Learned estimates of DFT results for known or invented materials (not simulated directly).

Compound; Symmetry; System; Functional; Remark; (-1/0) CTL above the VBM [eV]
orthorhombic Ca3Ti2O7; Cmc2_1; aluminum at the titanium position; ML-r²SCAN with HSE06 band edges; further charges may be stable; 0.97
Ba2Y4Hf3SiBr4O14; P-1; La on Ba's site; ML-r²SCAN with HSE06 band edges; further charges may be stable; 5.12
ScInO3; R-3; N on O's site; ML-r²SCAN with HSE06 band edges; further charges may be stable; 2.32
Mg2BrCl3; R-3m; Ni on Mg's site; ML-hybrid DFT (HSE06); further charges may be stable; 4.56
triclinic FrThAg2HgF10; P1; fluorine vacancy; ML-r²SCAN with HSE06 band edges; further charges may be stable; 1.83
orthorhombic Ba3AlF9; Pnma; sulfur at the fluorine position; ML-hybrid DFT (HSE06); further charges may be stable; 4.25
orthorhombic Cu2CdSiSe2S2; Fmm2; phosphorus at the sulfur position; ML-r²SCAN with HSE06 band edges; further charges may be stable; 0.65
tetragonal BaBi2O4; I4_1/a; phosphorus at the oxygen position; ML-hybrid DFT (HSE06); further charges may be stable; 2.35
rhombohedral YZnNO; R-3m; yttrium vacancy; ML-hybrid DFT (HSE06); further charges may be stable; 0.60
takedaite (Ca3(BO3)2); -; aluminum at the boron position; ML-r²SCAN with HSE06 band edges; further charges may be stable; 5.37
tetragonal NaCuGa2S4; I-42m; copper vacancy; ML-DD-RSH-CAM; further charges may be stable; 0.62
Ag7TaS6; Pc; W on Ta's site; ML-r²SCAN with HSE06 band edges; further charges may be stable; 1.74